Within ML-r2SCAN, GaLi3F6 in Pna21, no. 33 is found to have a ΔHf of -3.1 eV atom⁻¹.
Within ML-r2SCAN, Fe2Tc3Si3 in P63/mcm, no. 193 is found to have a ΔHf of -0.4 eV atom⁻¹.
SnNb2TeO10 in P1 was studied in ML-r2SCAN, where its ΔHf equals -2.1 eV atom⁻¹.
Within ML-r2SCAN, SrScCoS4 in P21/c is found to have a ΔHf of -1.6 eV atom⁻¹.